Surrogate-model predictions

1. 4H-SiC, Zr occupying one C site in the first coordination shell of an extra C atom between lattice sites: ML-HSE06 pair binding energy (Zr_C(0) + C_i(0) → Zr_C–C_i(0)) 1.41 eV
2. monoclinic HfO2, Sn on Hf's site next to interstitial Mn: ML-HSE06 Fermi-level-dependent binding energy at mid-gap 0.28 eV
3. α-quartz SiO2, Se substituting for O with Ca at a site normally held by Si as its nearest neighbour: estimated HSE06 fixed-charge binding energy for Ca_Si(+1) + Se_O(+1) → Ca_Si–Se_O(+2) 5.19 eV